Learned estimates of DFT results (not calculations)

formula & space group & theory & estimated band-gap energy [eV] \\
\hline
La6Ge2Si & R-3m, No. 166 & ML-DFT (PBEsol) & 0.0 \\
TlNb6Se8 & P-3 & ML-r2SCAN meta-GGA & 0.0 \\
VAcOSe2 & Pmmm, No. 47 & ML-r2SCAN meta-GGA & 0.0 \\
NaVO5Mn & P21, No. 4 & ML-r2SCAN+U & 1.4 \\
TiTa6Hf2K3C12 & P-3m1, No. 164 & ML-DFT (PBEsol) & 0.0 \\
GeV2O5 & P21/c, No. 14 & ML-r2SCAN+U & 1.2 \\
AuAg2Mg5Ca11 & Cm, No. 8 & ML-r2SCAN meta-GGA & 0.0 \\
Se5VZn4 & P4/mmm, No. 123 & ML-r2SCAN meta-GGA & 0.3 \\